Learned estimates of DFT results for possibly hypothetical materials

We ran ML-r²SCAN on orthorhombic Sr2CaH6 in Pnma and found that its electron-polaron binding energy E_b is 229 meV. When Ra3MgNb2O9 in P-3m1 is calculated with ML-r²SCAN, the electron-polaron binding energy E_b is 197 meV. We ran ML-r²SCAN on orthorhombic RhSbTe in Pca2_1 and found that its electron-polaron binding energy E_b is 6 meV. We ran ML-r²SCAN on monoclinic PO(AsO4) in C2/c and found that its electron-polaron binding energy E_b is 169 meV. When tetragonal BeMgSn2As4 in I-4 is calculated with ML-r²SCAN, the electron-polaron binding energy E_b is 2 meV. When monoclinic AsOSe in C2/m is calculated with ML-r2SCAN+rVV10 and r2SCAN, the electron-polaron binding energy E_b is 45 meV. We ran ML-r2SCAN+rVV10 and r2SCAN on trigonal SrCa2P2 in P-3m1 and found that its electron-polaron binding energy E_b is 52 meV. When tetragonal lanthanum orthovanadate in I4_1/amd is calculated with ML-r²SCAN, the electron-polaron binding energy E_b is 188 meV. We ran ML-r²SCAN on tetragonal RaCaSc4O8 in I4/mmm and found that its electron-polaron binding energy E_b is 198 meV. When monoclinic C11H8N2 in Cc is calculated with ML-r2SCAN+rVV10 and r2SCAN, the electron-polaron binding energy E_b is 57 meV. When trigonal Cs2W3O9(TeO3) in P-3m1 is calculated with ML-r²SCAN, the electron-polaron binding energy E_b is 262 meV. When rhombohedral Sr13Ta3CrNiO24 in R-3 is calculated with ML-r²SCAN, the electron-polaron binding energy E_b is 222 meV. When tetragonal CdSnTe8As10 in I-42d is calculated with ML-r²SCAN, the electron-polaron binding energy E_b is 8 meV. When trigonal SrAl2C2 in P-3m1 is calculated with ML-r²SCAN, the electron-polaron binding energy E_b is 43 meV. We ran ML-r²SCAN on monoclinic Bi2ScGaO6 in P2_1/c and found that its electron-polaron binding energy E_b is 112 meV. We ran ML-r²SCAN on Ti2(CN2)3 in R-3c and found that its electron-polaron binding energy E_b is 152 meV. We ran ML-r²SCAN on orthorhombic barium hydroxide bromide in C222 and found that its electron-polaron binding energy E_b is 95 meV. We ran ML-r2SCAN+rVV10 and r2SCAN on orthorhombic Ca2TeSe2S4 in Immm and found that its electron-polaron binding energy E_b is 29 meV. When cubic Ra2AlNbO6 in Fm-3m is calculated with ML-r²SCAN, the electron-polaron binding energy E_b is 254 meV. We ran ML-r²SCAN on monoclinic K2CS3 in P2_1/c and found that its electron-polaron binding energy E_b is 128 meV. We ran ML-r²SCAN on monoclinic ZnZr(AsO4)2 in C2/m and found that its electron-polaron binding energy E_b is 183 meV. When orthorhombic Na2HfMgO4 in Pmm2 is calculated with ML-r²SCAN, the electron-polaron binding energy E_b is 177 meV. We ran ML-r2SCAN+rVV10 and r2SCAN on orthorhombic CaCuScTe2Se in Cmcm and found that its electron-polaron binding energy E_b is 26 meV. When orthorhombic AgRhZrSe4 in Imma is calculated with ML-r2SCAN+rVV10 and r2SCAN, the electron-polaron binding energy E_b is 7 meV.